These calculated values have been blurred a little, so none is exact.

The approximate DFT-r2SCAN functional places the migration barrier (within the (1 0 0) plane) for migration of the La interstitial in YF<sub>3</sub> (yttrium fluoride) (Pnma, orthorhombic, triply positive) (remark: In r2SCAN a form with the displaced host atom further from the guest, or the host further rearranged, lies up to 0.4 eV below the lowest compact form) at 1.48 eV.
In this work, the electron barrier for the Ga<sub>2</sub>AsP–amorphous Nb<sub>2</sub>O<sub>5</sub> interface (remark: a learned potential made the glass; this method failed its lab check) at the approximate r²SCAN with hybrid band edges level is 0.01 eV.
The approximate DFT-HSE06 functional places the binding energy (positive if they attract) (between neutral defects) for a defect pair of P substituting for Te and In substituting for Cd in cubic cadmium telluride at about 2.13 eV.
With approximate HSE06+SOC, the segregation energy from the bulk for B substituting for Si in plane 4 (site 4, 4 Si neighbors) at the a-Ti<sub>0.50</sub>Si<sub>0.50</sub>/Si interface, sample 1 is about -0.95 eV.
Approximate DFT-HSE06 puts the binding energy (positive if they attract) (between neutral defects) for a vacancy of O next to a vacancy of Zn in InGaZnO4 (P2/m, an ordered alloy) (remark: the host may rearrange around v_Zn(0)) at about 4.78 eV.
The approximate DFT-r2SCAN data give the migration barrier (within the (0 0 1) plane) for migration of the Ca interstitial in ZnO (zinc oxide) (P6<sub>3</sub>mc, wurtzite, doubly positive) (remark: In r2SCAN a form with the displaced host atom further from the guest, or the host further rearranged, lies up to 0.3 eV below the lowest compact form) as about 0.68 eV.
